ML-r2SCAN+rVV10 predicts that ZnGeSeS (R3m) has a r2SCAN-BTE orientationally averaged lattice thermal conductivity at 300 K in the isotopically pure limit of 8.6 W m⁻¹ K⁻¹.
ML-r²SCAN gives ScIn2O4Br (I4) (at 300 K) a lattice thermal conductivity without isotope scattering of 6.5 W m⁻¹ K⁻¹.
ML-r2SCAN+rVV10 gives AuPS4 (C2/c) (T = 300 K) a lattice thermal conductivity without isotope scattering of 3.7 W m⁻¹ K⁻¹.
ML-r2SCAN+rVV10 predicts that RaSi2S5 (Fd-3m) (T = 300 K) has a lattice thermal conductivity without isotope scattering of 1.17 W m⁻¹ K⁻¹.